## ErSnSe (Pn3̄)
ML-vdW-DF-cx results
remark: 4f levels left out
estimated VBM–CBM gap: 0.00 eV

## Hf₃SiO₈ (I4̄2m), Nb_Hf defect
ML-r2SCAN with HSE06 band edges results
remark: further charges may be stable
charge-state transition level (0/-) referenced to the VBM: 4.45 eV

## Ca5N3 (C2/c)
ML-r2SCAN+rVV10 results
modulus of rigidity (G): 31.6 GPa

## C₈H₁₇NO₂ (P2₁)
ML-r2SCAN+rVV10 results
bulk modulus: 12.5 GPa